Calculated results with some random noise added

zinc monoxide (ZnO), interstitial Sn diffusion, charge state +4 by approximate r2SCAN meta-GGA (remark: r2SCAN's barrier changed by +0.32 eV from the smaller supercell to the larger, so it may not be converged in the cell's size; In r2SCAN another form that isn't compact lies up to 0.3 eV below the one that the barrier counts from) → migration barrier (within the (0 0 1) plane) 1.64 eV